Machine-learning estimates (not calculations):

BaZnAs₂Ge (Imm2) | ML-r2SCAN | average interband contribution to Im(ε) in the 800–2500 nm range 8.2
CaLaCu16Ir8 (C2/m) | ML-r2SCAN | average interband contribution to Im(ε) in the 800–2500 nm range 52.0
YRhAu4Si2 (R-3m) | ML-r2SCAN | average interband contribution to Im(ε) in the 800–2500 nm range 35.0
MoPdZn₂ (Cmcm) | ML-r2SCAN | average interband contribution to Im(ε) in the 800–2500 nm range 35.9
Mg₃Ni₂In₄ (P6₃/mmc) | ML-r2SCAN | average interband contribution to Im(ε) in the 800–2500 nm range 49.0
Zr4Ti4V3P3O8 (Amm2) | ML-r2SCAN | average interband contribution to Im(ε) in the 800–2500 nm range 20.3
Sm3Sc5Al4As4Rh6 (Pbam) | ML-r2SCAN | average interband contribution to Im(ε) in the 800–2500 nm range 26.2
Sc2InCuGa4 (Amm2) | ML-r2SCAN | average interband contribution to Im(ε) in the 800–2500 nm range 40.1
Sc3PtAl2 (P4/mmm) | ML-r2SCAN | average interband contribution to Im(ε) in the 800–2500 nm range 29.0
MgAs₃IrPt₂ (Cmcm) | ML-r2SCAN | average interband contribution to Im(ε) in the 800–2500 nm range 28.1
Ca₄CoZn (C2/c) | ML-r2SCAN | average interband contribution to Im(ε) in the 800–2500 nm range 36.8
CrNi2Ru (Pca21) | ML-r2SCAN | average interband contribution to Im(ε) in the 800–2500 nm range 68.2
Ni₂MnO (P4/mmm) | ML-r2SCAN | average interband contribution to Im(ε) in the 800–2500 nm range 25.8
Al₆CrZn₅ (Immm) | ML-r2SCAN | average interband contribution to Im(ε) in the 800–2500 nm range 58.7
Nb₇Ga₂Ge₂ (I4₁/a) | ML-r2SCAN | average interband contribution to Im(ε) in the 800–2500 nm range 41.9
Sc₂GeS (R3m) | ML-r2SCAN | average interband contribution to Im(ε) in the 800–2500 nm range 20.3